Compound; Space group; System; Theory; Remark; Result
Rb4Ge(P2S6)2; C2/c, No. 15; -; ML-r2SCAN+rVV10; -; bulk modulus K 15.5 GPa
Al0.3125Ga0.6875P/Al0.8125Ga0.1875P heterojunction, pseudomorphic on GaP(001); -; -; ML-HSE06 + spin-orbit coupling; this method failed a lab check; VBO (Al0.3125Ga0.6875P − Al0.8125Ga0.1875P) 0.30 eV
Ag4GeO3; Cc, No. 9; -; ML-r²SCAN; -; conduction-band effective mass 0.81 mₑ
GaTa15Ge16P32; P-4, No. 81; -; ML-r²SCAN; -; ΔE_f -0.41 eV atom⁻¹
(Ta2O5)0.57(Nb2O5)0.43 glass; -; -; ML-r2SCAN with HSE06's shift; "a learned potential made the glass; this method failed a lab check"; predicted band gap energy by the Tauc method 4.31 eV
Ti15Mo6PdN22; P-3m1; -; ML-r²SCAN; -; bulk modulus K 292 GPa
In0.3125Al0.6875As0.3125Sb0.6875/InP on InAs(001); -; -; ML-HSE06 + spin-orbit coupling; this method failed a lab check; VBO (In0.3125Al0.6875As0.3125Sb0.6875 − InP) 0.49 eV
(B2O3)0.645(Ta2O5)0.224(TiO2)0.131 glass; -; -; ML-r²SCAN; a learned potential made the glass; low-frequency dielectric constant 7.7
NbNiP; Pnma, No. 62; (210) facet; ML-RPBE; -; energy of sulfur adsorption with the revised Perdew–Burke–Ernzerhof (RPBE) functional -1.63 eV
ZrTe2/monolayer α-In2Se3 (tetrahedral In down) junction; -; -; ML-r2SCAN+rVV10; -; W_ad (unrelaxed) 0.26 J m⁻²
Pb6Mg2ZnGe2Te13; P-1, No. 2; (2-21) facet; ML-r2SCAN+rVV10; -; surface energy γ 0.34 J m⁻²
K2NaLiNb4O8; P-3m1; O vacancy, in the growth that favours it most; ML-r2SCAN with HSE06 band edges; further charges may be stable; midgap formation energy 1.27 eV
La2Rh4Bi3; Cmce, No. 64; La_Rh–Rh_La double antisite, charge: 0; ML-r²SCAN; -; formation energy of a close antisite pair 2.89 eV
RbTbZnTe3; C2, No. 5; (20-1) facet; ML-r²SCAN; 4f levels left out; IP 4.62 eV
Rh(001) on corundum-structured Ga2O3(01−12); -; -; ML-r2SCAN+rVV10 with HSE06 band edges; -; electron Schottky barrier 1.62 eV
Zr2Mn3BeFeCo3B4; P-1, No. 2; Co_Mn–Mn_Co double antisite, charge: 0; ML-r²SCAN; -; formation energy of a close antisite pair -0.03 eV